These notes report only estimates from a machine-learned model of what the named methods would give, not calculations or measurements. Some random noise has been added.

In the case of an interstitial Mo atom in the interfacial region of amorphous Nb0.9Ti0.1O2.45/SiGe(001) (remark: an idealized interface; a learned potential made the glass), the interface segregation energy from surrogate r2SCAN is about -0.5 eV.
Surrogate r2SCAN predicts the interface segregation energy for the S interstitial at the interface between Ca5Ge3 (relaxed from COD 1525750) and SiGe(110) (remark: an idealized interface) to be -3.53 eV.
For the Zr3Si2 (U3Si2 type)/Ge(110) heterointerface hosting an extra Au atom between lattice sites (remark: an idealized interface), the interface segregation energy expected from surrogate r2SCAN is -1.9 eV.
Within the surrogate r2SCAN approximation, the interfacial segregation energy (energy at the preferred interface site, taking the semiconductor interior as zero) for the Bi-on-Si substitution at the interface of Ag on Si(110) (remark: an idealized interface) takes the value about -1.32 eV.
With surrogate r2SCAN, the interface segregation energy for interstitial Co placed at the Sc3Si5-on-SiGe(110) interface (remark: an idealized interface) is -3.1 eV.
Within surrogate r2SCAN, the segregation energy (best interface site versus semiconductor bulk, negative values favour pile-up) for C substituting for Si sitting between the WGe2 film and the Si(110) surface (remark: an idealized interface) comes to -0.4 eV.
In this work, the segregation energy (minimum dopant energy over interface sites minus its energy within the semiconductor) for a single O interstitial where Er meets Si(110) (remark: an idealized interface) at the surrogate r2SCAN level is about -3.3 eV.
Property: interface segregation energy; system: the amorphous HfTiO4/Si(001) interface with interstitial Ru (remark: an idealized interface; a learned potential made the glass); surrogate r2SCAN value: 0.0 eV.
The dopant segregation energy (positive if the dopant prefers the semiconductor interior to every interface site) obtained with surrogate r2SCAN for interstitial H located at the Ge(001)/ScCu2Ga (relaxed from COD 1524876) boundary (remark: an idealized interface) is -1.37 eV.
Modelling the Ni5Ga3/Si(111) heterointerface hosting Be on the Si sublattice (remark: an idealized interface) with surrogate r2SCAN, one finds that the dopant segregation energy is -1.9 eV.
The interface segregation energy (referenced to the dopant inside the semiconductor, negative if the best interface site attracts it) for the YNi/Si(001) heterointerface hosting an extra F atom between lattice sites (remark: an idealized interface), according to surrogate r2SCAN, is about -2.2 eV.
The surrogate r2SCAN value of the dopant segregation energy (best interface site relative to the semiconductor interior, negative if the interface is preferred) for interstitial Al sitting between the Lu3Si5 film and the Ge(110) surface (remark: an idealized interface) is about -2.91 eV.
Entry for VIr3 on Ge(001) with a single Cl interstitial at the interface (remark: an idealized interface): surrogate r2SCAN interface segregation energy (lowest-energy interface site minus semiconductor bulk site) = -1.8 eV.
When an interface between TaB and Si(110) containing Sb at a site normally held by Si (remark: an idealized interface) is treated with surrogate r2SCAN, the interface segregation energy is -1.10 eV.
Note that the surrogate r2SCAN segregation energy for the In-on-Si substitution sitting between the Rh2Sn film and the Si(111) surface (remark: an idealized interface) is -1.6 eV.
The segregation energy obtained with surrogate r2SCAN for the N-on-Si substitution at the boundary between Si(001) and a film of V3Ir (remark: an idealized interface) is about -2.23 eV.
